Machine-learning estimates, not calculations

At the ML-r2SCAN+rVV10 level, hexagonal VB2(10-12) on top of cubic CsBr(100) (remark: this method failed a lab check: work of separation) shows an ideal work of separation (W_sep) of 0.8 J/m². According to ML-r2SCAN+rVV10, trigonal NiTe2(0001) on top of orthorhombic TiGe2(010) has an ideal work of separation (W_sep) of 0.9 J/m². At the ML-r2SCAN+rVV10 level, hexagonal PtSb(10-11) on top of tetragonal Nb4N5(100) shows an ideal work of separation (W_sep) of 2 J/m². At the ML-r2SCAN+rVV10 level, zinc-blende AgI(110) on top of orthorhombic Ag2GeO3(011) shows an ideal work of separation (W_sep) of 0.9 J/m². At the ML-r2SCAN+rVV10 level, cubic RuAl(100) on top of rhombohedral NaRhO2(0001) (remark: this method failed a lab check: work of separation) shows an ideal work of separation (W_sep) of 1.3 J/m². At the ML-r2SCAN+rVV10 level, hexagonal Ru(10-10) on top of CaF2-type NiSi2(111) shows an ideal work of separation (W_sep) of 4.1 J/m². According to ML-r2SCAN+rVV10, orthorhombic Cr3C2(100) on top of tetragonal BaMoO4(001) (remark: this method failed a lab check: work of separation) has an ideal work of separation (W_sep) of 1.8 J/m². At the ML-r2SCAN+rVV10 level, cubic BaMoO3(100) on top of chalcopyrite-type CuPN2(101) (remark: this method failed a lab check: work of separation) shows an ideal work of separation (W_sep) of 2 J/m². At the ML-r2SCAN+rVV10 level, orthorhombic BaPd(010) on top of tetragonal PdS(110) (remark: this method failed a lab check: work of separation) shows an ideal work of separation (W_sep) of 2 J/m². According to ML-r2SCAN+rVV10, orthorhombic Ti6Ge5(110) on top of ζ-Fe2N-type W2C(010) has an ideal work of separation (W_sep) of 4.5 J/m². According to ML-r2SCAN+rVV10, cubic HfN(100) on top of orthorhombic PtO2(110) (remark: this method failed a lab check: work of separation) has an ideal work of separation (W_sep) of 5 J/m². At the ML-r2SCAN+rVV10 level, hexagonal LiPd(10-10) on top of hexagonal SrAs(10-10) (remark: this method failed a lab check: work of separation) shows an ideal work of separation (W_sep) of 2 J/m². According to ML-r2SCAN+rVV10, cubic LaSb(100) on top of TiSi2(010) [Cmcm] has an ideal work of separation (W_sep) of 1.7 J/m². According to ML-r2SCAN+rVV10, AlB2-type YbSi2(10-11) on top of orthorhombic HfSi(210) has an ideal work of separation (W_sep) of 1.8 J/m². At the ML-r2SCAN+rVV10 level, hexagonal WC(10-10) on top of cubic BaS(100) (remark: this method failed a lab check: work of separation) shows an ideal work of separation (W_sep) of 0.9 J/m². At the ML-r2SCAN+rVV10 level, I41/amd Mo2N(100) on Pnma BiCuS2(001) (remark: this method failed a lab check: work of separation) shows an ideal work of separation (W_sep) of 1.5 J/m². According to ML-r2SCAN+rVV10, hexagonal PdTe(10-10) on top of orthorhombic PdGe(101) has an ideal work of separation (W_sep) of 1.5 J/m². At the ML-r2SCAN+rVV10 level, cubic LuMg(100) on top of tetragonal YSi2(001) shows an ideal work of separation (W_sep) of 3.2 J/m². At the ML-r2SCAN+rVV10 level, cubic CoSi2(110) on top of pyrochlore Bi2Ir2O7(110) shows an ideal work of separation (W_sep) of 3 J/m². At the ML-r2SCAN+rVV10 level, P4/mmm TiAlN2(110) [rock salt (100)] on Pnma BiCuS2(001) (remark: this method failed a lab check: work of separation) shows an ideal work of separation (W_sep) of 1.1 J/m². According to ML-r2SCAN+rVV10, face-centered cubic Ni(100) on top of face-centered cubic Ag(111) has an ideal work of separation (W_sep) of 3.1 J/m². According to ML-r2SCAN+rVV10, cubic TiRu(100) on top of cubic Ti2C(100) has an ideal work of separation (W_sep) of 5.8 J/m². At the ML-r2SCAN+rVV10 level, Os(0001) bonded to K-terminated KMgF3(001) (remark: this method failed a lab check: a work of adhesion's change between two substrates) shows a separation work of 0.4 J/m². At the ML-r2SCAN+rVV10 level, hcp Er(10-10) on top of hexagonal YCu5(0001) shows an ideal work of separation (W_sep) of 3.1 J/m². At the ML-r2SCAN+rVV10 level, anti-K2NiF4-type Ca4P2O(001) on top of TiO2(100) [P42/mnm] shows an ideal work of separation (W_sep) of 1 J/m². At the ML-r2SCAN+rVV10 level, t-ZrO2(100) on top of cubic pyrochlore Ca2Ta2O7(110) shows an ideal work of separation (W_sep) of 1.7 J/m². At the ML-r2SCAN+rVV10 level, cubic TiIr3(100) on top of cubic CoSi2(111) shows an ideal work of separation (W_sep) of 4.7 J/m². At the ML-r2SCAN+rVV10 level, Ti(0001) bonded to LaGaO3(100) (remark: this method failed a lab check: a work of adhesion's change between two substrates) shows a separation work of 3.7 J/m². At the ML-r2SCAN+rVV10 level, Fm-3m K2Se(111) on Fm-3m PbF2(111) shows an ideal work of separation (W_sep) of 0.3 J/m². According to ML-r2SCAN+rVV10, cubic MgPd(100) on top of tetragonal NbPd3(001) has an ideal work of separation (W_sep) of 3.8 J/m². At the ML-r2SCAN+rVV10 level, NaCl-type LaBi(100) on top of cubic LaRu2(111) shows an ideal work of separation (W_sep) of 1.4 J/m². According to ML-r2SCAN+rVV10, rhombohedral Ni3S2(01-12) on top of cubic Y2Ti2O7(110) (remark: this method failed a lab check: work of separation) has an ideal work of separation (W_sep) of 0.8 J/m².